Estimates, from a fitted model

# ML-estimated formation enthalpy per atom [eV/atom]; ML-estimated incompressibility [GPa]; ML-estimated modulus of elasticity [GPa]; ML-estimated melting point [K]; ML-estimated Debye characteristic temperature [K]
rhodium bromide | -0.59 23.5 35.1 730 164
Y4Ge3 | -0.97 76 108 1892 313
SnW$_{3}$ (Pm$\bar{3}$n) | 0.18 261 314 2384 350
CNF | -0.33 5.9 9.7 194 185
Ag6As4S9 | -0.16 33.1 32.9 730 181
CaBi | -0.88 36.2 49.0 1332 170
KReS$_{4}$ | -0.67 16.5 21.4 865 170
KCu4N3O12 | -0.66 33.5 48.4 730 310
Cd3O4 | -1.10 127 96 1276 303
MnSc(AsO$_{4}$)$_{2}$ (Pmn2$_{1}$) | -2.14 78 99 1400 422
CuPO$_{5}$H$_{3}$ | -1.55 42.8 66 796 427
Ca$_{6}$Zr$_{3}$IrN$_{9}$ | -1.36 122 175 1961 472
ytterbium(III) hydride | -0.51 56 87 997 347
KAsF$_{4}$ | -2.51 13.5 20.9 467 209
YSn | -0.87 69 106 1866 281
Sm3FeO6 | -3.28 147 158 2182 412
Pd$_{0.75}$Al$_{0.25}$ | -0.67 173 170 1632 325
TlAuBr4 | -0.50 14.7 15.6 516 103
La$_{2}$F$_{5}$ | -4.22 78 88 1454 314
Al$_{6}$O$_{5}$ (C2/c) | -2.60 149 212 1761 716
NdNi3Rh7S15 | -0.69 113 121 1425 334
Ag$_{0.95}$Cu$_{0.05}$O | -0.13 79 52 945 225
Mn$_{2}$N$_{6}$ | 0.33 44.7 66 775 378
PW6 | -0.07 321 338 2512 318